Estimates, from a fitted model

Columns: ML-estimated Debye temperature θ_D [K]; ML-estimated volume per atom [Å³ per atom]; ML-estimated thermal conductivity κ [W/mK]; ML-estimated polycrystalline shear modulus [GPa]
CsNiN2 221, 21, 5.3, 18
HgIn$_{2}$TeSe$_{3}$ 165, 30, 0.84, 16
CdLa$_{2}$Pb 162, 31, 4.93, 21
Cd2Sn 176, 26, 37.8, 16
MgTi(NiP)$_{2}$ 476, 13.2, 3.27, 78
Ba$_{2}$PdSb$_{2}$ 186, 33, 8.0, 20
PrNi$_{4}$Au (space group F$\bar{4}$3m, No. 216) 307, 14.8, 20.2, 56
TbNiPb 229, 21, 12.2, 42